Output of a DFT surrogate for known or invented materials (not calculations)

Crystal; Symmetry; System; Method; Remark; Result
LaMg3N3; C2/m, #12; -; ML-r2SCAN+rVV10; -; average LTC at 300 K excluding isotope scattering, from r2SCAN Boltzmann transport calculations 4.5 W/mK
film of crystalline CuTiC2 on Al2O3, with 2 interfacial O atoms per nm²; -; -; ML-r2SCAN; "a learned potential made the glass; this method failed a lab check"; effective work function of the metal on the dielectric 3.84 eV
Na2TlOsBr8; P63cm; -; ML-r2SCAN+rVV10; -; predicted band gap Eg 0.30 eV
Ag2CdGeTe2Se2; C2; (021) surface, from the bulk band edges; ML-r2SCAN+rVV10; -; E_vac − E_VBM 5.40 eV